Estimates for ideal, clean interfaces

AgMg(110) deposited on TiAl-terminated Ti3AlN(001)
functional: ML-r²SCAN+rVV10
remark: this method has passed no lab check, and failed one on pairs that react
W_sep: 2.11 J/m²

cubic scandium trialuminide (110)/cubic LaPb3(110) stack
functional: ML-r²SCAN+rVV10
W_sep: 1.65 J/m²

tetragonal indium(101)/orthorhombic tin tungstate (010) stack
functional: ML-r²SCAN+rVV10
remark: this method failed a lab check: work of separation
W_sep: 0.35 J/m²

I4/mmm Sr2TiO4(001) on C2/m PaOBr3(10-1)
functional: ML-r²SCAN+rVV10
W_sep: 0.27 J/m²

monoclinic cobalt monogermanide (110)/hexagonal rhenium(10-11) stack
functional: ML-r²SCAN+rVV10
W_sep: 4.48 J/m²

trigonal Li2CeP2(10-11)/cubic barium oxide (100) stack
functional: ML-r²SCAN+rVV10
W_sep: 0.94 J/m²

cubic iridium(100)/cubic LaMg(110) stack
functional: ML-r²SCAN+rVV10
W_sep: 4.62 J/m²

tetragonal tantalum phosphide (001)/cubic potassium chloride (100) stack
functional: ML-r²SCAN+rVV10
remark: this method failed a lab check: work of separation
W_sep: 0.62 J/m²

cubic LaMg2(111)/4H silicon carbide (0001)B stack
functional: ML-r²SCAN+rVV10
remark: this method failed a lab check: work of separation
W_sep: 3.79 J/m²

tetragonal TaRu(101)/tetragonal BaNb4O6(001) stack
functional: ML-r²SCAN+rVV10
W_sep: 2.56 J/m²

tetragonal pentatungsten trisilicide (110)/cubic praseodymium dihydride (110) stack
functional: ML-r²SCAN+rVV10
W_sep: 2.34 J/m²

cubic tantalum nitride (100)/rhombohedral TiNb3O6(10-11) stack
functional: ML-r²SCAN+rVV10
remark: this method failed a lab check: work of separation
W_sep: 1.61 J/m²

P21/m Ir4Si5(001) on Pm-3m LaZn(110)
functional: ML-r²SCAN+rVV10
W_sep: 2.9 J/m²

Pm-3m NdHg(110) on I-42d SiO2(001)
functional: ML-r²SCAN+rVV10
remark: this method failed a lab check: work of separation
W_sep: 2.26 J/m²

tetragonal Sr4P2O(001)/cubic rubidium bromide (100) stack
functional: ML-r²SCAN+rVV10
W_sep: 0.65 J/m²

tetragonal V3S(100)/orthorhombic YGe(111) stack
functional: ML-r²SCAN+rVV10
W_sep: 2.59 J/m²

cubic molybdenum(110)/monoclinic arsenic triselenide (010) stack
functional: ML-r²SCAN+rVV10
remark: this method failed a lab check: work of separation
W_sep: 2.5 J/m²

hexagonal Ti2GaC(0001)/tetragonal V3S(110) stack
functional: ML-r²SCAN+rVV10
W_sep: 3.76 J/m²

rhombohedral PdCoO2(01-12)/orthorhombic zinc chloride (110) stack
functional: ML-r²SCAN+rVV10
remark: this method failed a lab check: work of separation
W_sep: 0.67 J/m²

cubic MgPd(110)/cubic PdCu3(100) stack
functional: ML-r²SCAN+rVV10
W_sep: 2.86 J/m²

hexagonal AuSn(10-11)/cubic zirconium nitride (100) stack
functional: ML-r²SCAN+rVV10
W_sep: 1.66 J/m²

P4mm BaTiO3(100) on I4/mmm Ca4P2O(001)
functional: ML-r²SCAN+rVV10
W_sep: 1.61 J/m²

cubic vanadium(110)/hexagonal tantalum disulfide (0001) stack
functional: ML-r²SCAN+rVV10
W_sep: 3.17 J/m²

rhombohedral indium fluoride (0001)/cubic lithium chloride (100) stack
functional: ML-r²SCAN+rVV10
W_sep: 0.31 J/m²